Estimated by a model fitted to DFT

ML-r2SCAN+rVV10 gives RuO2(101)/body-centered cubic W(100) an ideal work of separation of 4.94 J/m². ML-r2SCAN+rVV10 gives CoSn2(100)/HfMo2(111) an ideal work of separation of 3.78 J/m². ML-r2SCAN+rVV10 gives WN(0001)/Sr3GaN3(0001) (remark: this method failed a lab check: work of separation) an ideal work of separation of 3.35 J/m². ML-r2SCAN+rVV10 gives Cu(111)/Pd3B(001) an ideal work of separation of 3.23 J/m². ML-r2SCAN+rVV10 gives ScRh3(110)/Cu3TaSe4(110) (remark: this method failed a lab check: work of separation) an ideal work of separation of 2.15 J/m². ML-r2SCAN+rVV10 gives HfB2(11-20)/TlI(010) (remark: this method failed a lab check: work of separation) an ideal work of separation of 1.13 J/m². ML-r2SCAN+rVV10 predicts that Pm-3n Nb3Pt(110) on C2/c Cu6Sn5(100) has an ideal work of separation of 3.53 J/m². ML-r2SCAN+rVV10 gives Al(001)/HfO2(111) (baddeleyite structure) (remark: this method failed a lab check: a work of adhesion's change between two substrates) an ideal work of separation of 1 J/m². ML-r2SCAN+rVV10 gives Zr(0001)/WO2(100) (tugarinovite type) (remark: this method has passed no lab check, and failed one on pairs that react) an ideal work of separation of 3.4 J/m². ML-r2SCAN+rVV10 predicts that P213 CoSi(111) on P63/mmc Nd(0001) has an ideal work of separation of 3.83 J/m². ML-r2SCAN+rVV10 gives VRh3(110)/ZrSe3(001) (remark: this method failed a lab check: work of separation) an ideal work of separation of 2.22 J/m². ML-r2SCAN+rVV10 gives Mo(110)/YGa2(10-11) an ideal work of separation of 3.31 J/m².